Approximate values from a learned model (not calculations).

At the ML-r2SCAN level, Fr2MgFe(CN)6 (P-1) shows a Debye characteristic temperature from the first moment of the phonon spectrum of 1000 K.

According to ML-r2SCAN, hexagonal lithium arsenide (P6₃/mmc, hexagonal) has a Debye characteristic temperature from the first moment of the phonon spectrum of 517 K.

At the ML-r2SCAN+rVV10 level, orthorhombic KLuCl₄ (Pbcn, orthorhombic) shows a Debye characteristic temperature from the first moment of the phonon spectrum of 278 K.

According to ML-r2SCAN, rhombohedral LiMoO₂ (R3̄m, rhombohedral) has a Debye characteristic temperature from the first moment of the phonon spectrum of 653 K.

According to ML-r2SCAN, tetragonal GaAu (P4/mmm, tetragonal) has a Debye characteristic temperature from the first moment of the phonon spectrum of 180 K.

At the ML-r2SCAN+rVV10 level, HgPdSe2 (P42/mmc) shows a Debye characteristic temperature from the first moment of the phonon spectrum of 253 K.

According to ML-r2SCAN, Li3OsH7 (Cm) has a Debye characteristic temperature from the first moment of the phonon spectrum of 1602 K.

According to ML-r2SCAN+U, MgMn3O7 (R-3) has a Debye characteristic temperature from the first moment of the phonon spectrum of 839 K.

According to ML-r2SCAN+rVV10, monoclinic TmCr₂Se₆ (C2/m, monoclinic) has a Debye characteristic temperature from the first moment of the phonon spectrum of 287 K.

At the ML-r2SCAN+rVV10 level, orthorhombic SnSeO (Imm2, orthorhombic) shows a Debye characteristic temperature from the first moment of the phonon spectrum of 448 K.

At the ML-r2SCAN+rVV10 level, trigonal Sr₂Ga₂S₅ (P3̄m1, trigonal) shows a Debye characteristic temperature from the first moment of the phonon spectrum of 375 K.

At the ML-r2SCAN level, cubic Hf₃Ag₃Sb₄ (I2₁3, cubic) shows a Debye characteristic temperature from the first moment of the phonon spectrum of 214 K.